# Approximate values from a learned model for possibly hypothetical materials

[ML-DFT (r2SCAN)] Rb8NaLi7Te8 (space group Pnma): low-frequency dielectric constant = 8.7
[ML-DFT (r2SCAN)] Cu4P6Br12Te (space group I-43m): low-frequency dielectric constant = 6.43